* Rb5H3Cl2 [C2/m]: ML-hybrid DFT (HSE06) estimated E_g (with SOC) 4.35 eV
* Cs2O (cesium monoxide) [Pnma]: ML-r2SCAN+rVV10 and r2SCAN total integrated IR intensity 1111 km/mol